Q: What does ML-r2SCAN+rVV10 give for a (010)-oriented surface of Zn3TeS2 in Cc (from the bulk band edges)?
A: The VBM depth below vacuum is 5.81 eV.

Task: estimate the ML-r2SCAN, quasi-harmonic to first order result for GaCuMg in P-62m.
Answer: average linear CTE at room temperature (r2SCAN) 19.0 ×10⁻⁶ K⁻¹

Q: What does ML-r2SCAN+rVV10 give for Co2La6C in C2/m?
A: The ω_p is 2.45 eV.

Task: estimate the ML-r2SCAN+rVV10 result for non-crystalline In29Se12Te59 (remark: a learned potential made the glass).
Answer: energy of formation -0.24 eV atom⁻¹

Task: estimate the ML-r2SCAN meta-GGA result for amorphous SiO2/HfO2 with an oxide layer of 75% Bi and 25% C (remark: a learned potential made the glass; this method failed a lab check; the HfO2 is largely crystalline).
Answer: ΔV_T -0.735 V

Q: What does ML-r2SCAN meta-GGA give for a neutral Co vacancy in Co2LiIn in Fm-3m (Co-rich)?
A: The formation enthalpy is 0.02 eV.

Q: What does ML-r2SCAN+rVV10 with HSE06 band edges give for a tin monovacancy (V_Sn) in SnAs2 in Pbam (remark: further charges may be stable)?
A: The transition level ε(0/-1) measured from the VBM is 0.61 eV.

Task: estimate the ML-r2SCAN meta-GGA result for MgBaO2 in Pnma.
Answer: formation energy per atom -2.82 eV atom⁻¹

Task: estimate the ML-r2SCAN+rVV10 result for a (010)-oriented surface of Zr2Se3Te in Pm.
Answer: specific surface energy 0.51 J/m2

Task: estimate the ML-r2SCAN+rVV10 result for C16H8Pd6IS12 in P-1.
Answer: ω_p 0.90 eV

Q: What does ML-r2SCAN+rVV10 give for Rb2Te3 in Cmc21?
A: The K_0 is 16.0 GPa.

Task: estimate the ML-r2SCAN meta-GGA result for NiNbZr in Fmmm.
Answer: formation energy per atom -0.22 eV atom⁻¹

Task: estimate the ML-r2SCAN meta-GGA result for GeSi6C7 in P63 (remark: without LO-TO splitting).
Answer: maximum zone-center phonon frequency (no LO-TO splitting) 944 cm⁻¹

Task: estimate the ML-r2SCAN+rVV10 result for Gd6NbCrTe4Os3 in I4mm.
Answer: estimated E_gap 0.00 eV

Task: estimate the ML-r2SCAN+rVV10 result for a Pt (001) coating on ZnWO4 (010) (wolframite structure) (remark: this method failed a lab check).
Answer: work of interfacial separation per unit area 0.91 J/m2

Task: estimate the ML-r2SCAN meta-GGA result for Ba6Ti4Al18Cu6Pd3 in P-1.
Answer: estimated E_gap 0.00 eV

Task: estimate the ML-r2SCAN meta-GGA result for OsPb2LiO6 in I4/m.
Answer: formation energy per atom -1.36 eV atom⁻¹

Q: What does ML-r2SCAN+rVV10 with HSE06 band edges give for germanium incorporated on the silver sublattice (Ge_Ag) in InZnAgTe3 in Cm (optimal growth conditions for forming the defect) (remark: further charges may be stable)?
A: The formation energy ΔE_f with the Fermi level at the center of the bandgap is 1.14 eV.

Task: estimate the ML-r2SCAN+D3 result for non-crystalline As8Ge28Mg14Se50 (remark: a learned potential made the glass).
Answer: ΔE_f -0.39 eV atom⁻¹

Task: estimate the ML-HSE06 + SOC result for the In0.5Ga0.5As0.5625P0.4375/InAlAs (In fraction 0.6875) interface (substrate: GaAs(001)) (remark: this method failed a lab check).
Answer: conduction band lineup (In0.6875Al0.3125As measured from In0.5Ga0.5As0.5625P0.4375) -0.01 eV

Task: estimate the ML-r2SCAN meta-GGA result for a (100)-oriented surface of Ag2CrO4 (silver chromate) in Cmcm (from the bulk band edges).
Answer: VBM depth below vacuum 6.37 eV

Q: What does ML-r2SCAN+rVV10 with HSE06 band edges give for trigonal Si3N4 (10-10) covered by D8m W5Si3 (110) (remark: this method failed a lab check)?
A: The n-type barrier height is 3.97 eV.

Task: estimate the ML-r2SCAN+rVV10 result for amorphous Ni43W33Ge24 oxide (remark: a learned potential made the glass).
Answer: ρ 5.41 g cm⁻³

Q: What does ML-HSE06 + SOC give for the In0.0625Al0.5Ga0.4375As/Ge interface (substrate: Si(001)) (remark: this method failed a lab check)?
A: The valence band lineup (In0.0625Al0.5Ga0.4375As measured from Ge) is -0.86 eV.

Task: estimate the ML-HSE06 hybrid DFT result for a (001)-oriented surface of Ga2RaSiS6 in P1 (from the bulk band edges).
Answer: VBM depth below vacuum 6.32 eV

Q: What does ML-r2SCAN meta-GGA give for Fr2Na3TlO4 in P21/c?
A: The electron effective mass is 0.37 m₀.

Q: What does ML-r2SCAN meta-GGA give for ThZr2O6 in C2/m?
A: The hole effective mass m_h* is 2.07 m₀.

Task: estimate the ML-r2SCAN+U result for Mg2Co3O5 in C2/m.
Answer: estimated E_gap 2.84 eV

Task: estimate the ML-r2SCAN+rVV10 result for Zn3La4Sb8 in I-42m.
Answer: K_0 63 GPa

Task: estimate the ML-r2SCAN with HSE06 band edges result for CdS (10-10) with a Zr2Ni overlayer (remark: this method failed a lab check).
Answer: n-type barrier height 0.01 eV

Task: estimate the ML-r2SCAN+U result for RbMn3O6 in C2/m.
Answer: modulus of elasticity in shear 34.0 GPa

Q: What does ML-r2SCAN meta-GGA give for Fr2TeH2 in P3 (T = 300 K)?
A: The monoisotopic lattice thermal conductivity is 0.61 W/(m K).